# Predictions of a model fitted to DFT for real and hypothetical materials

[ML-r²SCAN+rVV10 with HSE06 band edges] rhombohedral NaErS₂(0001) on a trigonal MgI₂(0001) substrate (remark: 4f levels left out): valence-band edge of NaErS₂ above that of MgI₂ = 2.89 eV
[ML-r²SCAN+rVV10 with HSE06 band edges] Ibam SiS2(110) on I-42d CuInS2(103), fit 2: valence-band edge of SiS₂ above that of CuInS₂ = -1.46 eV
[ML-r²SCAN+rVV10 with HSE06 band edges] rhombohedral MgCN₂(011̄2) on a cubic BaSnO₃(100) substrate: valence-band edge of MgCN₂ above that of BaSnO₃ = 1.11 eV
[ML-r²SCAN+rVV10 with HSE06 band edges] orthorhombic Al₄CO₄(010) on a tetragonal Bi₂O₂Te(103) substrate: valence-band edge of Al₄CO₄ above that of Bi₂O₂Te = -2.54 eV
[ML-r²SCAN+rVV10 with HSE06 band edges] P-3m1 AgScSe2(10-10) on F-43m CdS(110): valence-band edge of AgScSe₂ above that of CdS = 1.34 eV
[ML-r²SCAN+rVV10 with HSE06 band edges] cubic PbSe(100) on a rock-salt NaI(100) substrate: valence-band edge of PbSe above that of NaI = 1.86 eV
[ML-r²SCAN+rVV10 with HSE06 band edges] P63/mmc CuAlO2(10-10) on P-3m1 Ge2Sb2Te5(0001): valence-band edge of CuAlO₂ above that of Ge₂Sb₂Te₅ = -1.42 eV
[ML-r²SCAN+rVV10 with HSE06 band edges] F-43m InSb(110) on Fddd Ag2SeO4(011): valence-band edge of InSb above that of Ag₂SeO₄ = 1.91 eV
[ML-r²SCAN+rVV10 with HSE06 band edges] cubic BaS(100) on a tetragonal SnO₂(110) substrate: valence-band edge of BaS above that of SnO₂ = 2.29 eV
[ML-r²SCAN+rVV10 with HSE06 band edges] perovskite NdScO₃(101) on a cubic NaF(100) substrate (remark: 4f levels left out): valence-band edge of NdScO₃ above that of NaF = 3.33 eV
[ML-r²SCAN+rVV10 with HSE06 band edges] wurtz-stannite Cu₂MgSiS₄(110) on a tetragonal Cu₂CdGeSe₄(001) substrate: valence-band edge of Cu₂MgSiS₄ above that of Cu₂CdGeSe₄ = -0.50 eV
[ML-r²SCAN+rVV10 with HSE06 band edges] cubic GeTe(100) on a tetragonal AgGaSe₂(101) substrate: valence-band edge of GeTe above that of AgGaSe₂ = 1.13 eV
[ML-r²SCAN+rVV10 with HSE06 band edges] SiC(100) (F4̄3m) on a cubic AlP(100) substrate, coincidence cell 2: valence-band edge of SiC above that of AlP = -0.16 eV
[ML-r²SCAN+rVV10 with HSE06 band edges] tetragonal BaTiO₃(100) on an orthorhombic AlInN₂(010) [wurtzite (10-10)] substrate: valence-band edge of BaTiO₃ above that of AlInN₂ = -0.90 eV
[ML-r²SCAN+rVV10 with HSE06 band edges] Fm-3m Rb2O(110) on Fd-3m Ge(111): valence-band edge of Rb₂O above that of Ge = -1.69 eV
[ML-r²SCAN+rVV10 with HSE06 band edges] trigonal La₂O₂S(0001) on a hexagonal BN(0001) substrate: valence-band edge of La₂O₂S above that of BN = 0.93 eV